Machine-learning estimates, not calculations

Calculations on TiAl3(101)/YCuS2(100) with ML-estimated r2SCAN+rVV10 (remark: this method failed a lab check: work of separation) yield a work of separation of 1.39 J/m².

Calculations on R-3m PdCoO2(0001) on P-3m1 Co2AlSi2(11-20) with ML-estimated r2SCAN+rVV10 yield a work of separation of 4.83 J/m².

Calculations on I4/mcm W2B(101) on R-3m Ca2AsI(10-14) with ML-estimated r2SCAN+rVV10 (remark: this method failed a lab check: work of separation) yield a work of separation of 1.67 J/m².

Calculations on YZn(110)/ferroelectric orthorhombic ZrO2(110) with ML-estimated r2SCAN+rVV10 (remark: this method failed a lab check: work of separation) yield a work of separation of 2.75 J/m².